## CuPd (110) on top of SrSnO<sub>3</sub> (001) (orthorhombic perovskite structure)
ML-r²SCAN+rVV10 with HSE06 band edges results
n-type Schottky barrier height: 0.66 eV

## Pd (001) on top of ThO<sub>2</sub> (111) (fluorite structure)
ML-r²SCAN+rVV10 with HSE06 band edges results
n-type Schottky barrier height: 3.06 eV

## Na(110) on La2SiO5(100) (X1 oxyorthosilicate structure)
ML-r²SCAN+rVV10 with HSE06 band edges results
n-type Schottky barrier height: 1.48 eV

## Pd (111) on top of YTaO<sub>4</sub> (010) (M′-fergusonite structure)
ML-r²SCAN+rVV10 with HSE06 band edges results
n-type Schottky barrier height: 1.75 eV

## Pd (111) on top of SnO<sub>2</sub> (110) (rutile structure)
ML-r²SCAN+rVV10 with HSE06 band edges results
n-type Schottky barrier height: 0.22 eV

## Ni (001) on top of LiCl (001) (rock salt structure)
ML-r²SCAN+rVV10 with HSE06 band edges results
n-type Schottky barrier height: 3.56 eV

## Mo (110) on top of Sn-ended SrSnO<sub>3</sub> (010) (orthorhombic perovskite structure)
ML-r²SCAN+rVV10 with HSE06 band edges results
n-type Schottky barrier height: 0.22 eV

## Cu (111) on top of LaOCl (001) (matlockite structure)
ML-r²SCAN+rVV10 with HSE06 band edges results
n-type Schottky barrier height: 1.83 eV

## NiAl (110) on top of InTaO<sub>4</sub> (010) (wolframite structure)
ML-r²SCAN+rVV10 with HSE06 band edges results
n-type Schottky barrier height: 1.46 eV

## Ce (001) on top of ZnTiO<sub>3</sub> (0001) (ilmenite structure)
ML-r²SCAN+rVV10 with HSE06 band edges results
n-type Schottky barrier height: 0.69 eV

## CuPd (110) on top of Si<sub>3</sub>N<sub>4</sub> (10−10) (β-silicon nitride structure)
ML-r²SCAN+rVV10 with HSE06 band edges results
n-type Schottky barrier height: 3.90 eV

## Os (0001) on top of GaN (10−10) (wurtzite structure)
ML-r²SCAN+rVV10 with HSE06 band edges results
n-type Schottky barrier height: 1.50 eV